ML-HSE06 gives tetragonal CaSc2RuTe2 in I-42d, no. 122 an estimated band gap of 0.99 eV.

ML-r²SCAN+rVV10 with HSE06 band edges predicts that corundum-structured In2O3 (0001) covered by V (110) has an electron barrier of -0.74 eV.

ML-r²SCAN predicts that orthorhombic Tm4O4S3 in Amm2, no. 38 (remark: without LO-TO splitting) has a highest zone-center phonon of 602 cm-1.

an ML model of a dielectric-dependent hybrid with spin–orbit coupling predicts that the PbHf0.25Ti0.75O3/BaTiO3 heterojunction, pseudomorphic on Sr0.5Ca0.5Zr0.25Ti0.75O3(001) (remark: this method failed a lab check) has a hole barrier from the first layer into the second of 0.85 eV.

ML-r²SCAN gives CaAgIrF6 in P-31c an electron effective mass of 0.65 m_e.

ML-r²SCAN+rVV10 with HSE06 band edges gives the LaTe (100) [Fm-3m]/ZnS (110) [F-43m] interface (remark: this method failed a lab check) an electron barrier of 0.83 eV.

ML-r²SCAN with HSE06 band edges gives Al vacancy in Be5Al6O14 in P21 (remark: further charges may be stable) a transition level above valence band (0/-1) of 1.75 eV.

ML-HSE06 predicts that cubic TiRhIrGe in F-43m, no. 216 has an estimated band gap of 0.19 eV.

ML-r²SCAN+D4 predicts that tetragonal Eu2H2BrCl in P4mm, no. 99 has a bulk modulus of 41.4 GPa.

ML-r²SCAN predicts that a-Si0.55Ca0.45O0.84N0.47 (remark: a learned potential made the glass) has a static dielectric constant of 10.5.

ML-r²SCAN predicts that SrSc4O7 in Pmn21 (at 300 K) has an isotopically pure lattice thermal conductivity of 2.87 W/(m K).

ML-HSE06 gives orthorhombic Li2BaNb2O7 in Imm2, no. 44 an estimated band gap of 3.77 eV.